InAs/In0.625Ga0.375P (substrate: GaP0.1875Sb0.8125(001)) by ML-HSE06+SOC (remark: this method failed a lab check) => electron barrier from the first layer into the second 0.54 eV